Crystal; Symmetry; System; Method; Remark; Result
strontium calcium titanium sulfide SrCaTiS4; P2_1/m; -; ML-r2SCAN+rVV10; -; electron band mass 1.49 m_e
yttrium aluminum oxide Y3AlO6; Cmc2_1; V_O; ML-HSE06 hybrid DFT; further charges may be stable; transition level ε(+/0) measured from the VBM 4.40 eV
P-3m1 CaMg2Sb2(0001)/C2/c Li3TaO4(010) junction; -; -; ML-r2SCAN+rVV10; this method failed a lab check; interface separation energy 0.76 J/m²
K0.5Ag0.5NbO3–NaSbO3 heterointerface, coherently strained to (001)-oriented NdGaO3; -; -; an ML model of a dielectric-dependent hybrid + spin-orbit coupling; this method failed a lab check; valence band lineup (K0.5Ag0.5NbO3 measured from NaSbO3) 1.50 eV
SiP; Cmc2_1; H_i, at the defect's most favorable μ limit; ML-r2SCAN+rVV10 with HSE06 band edges; further charges may be stable; ΔH_f (E_F = E_VBM + E_g/2) 1.50 eV
interface between amorphous La0.8Al0.2O1.5 and MoS2 monolayer; -; -; ML-r2SCAN with hybrid band edges; "a learned potential made the glass; this method failed a lab check"; conduction band lineup (La0.8Al0.2O1.5 measured from MoS2) 3.73 eV
thallium hafnium oxide Tl2HfO3; P-1; (001) surface; ML-r2SCAN meta-GGA; -; surface formation energy 0.14 J/m²
Rh8Ir2Pd; C2/m; -; ML-r2SCAN meta-GGA; -; plasma energy 6.34 eV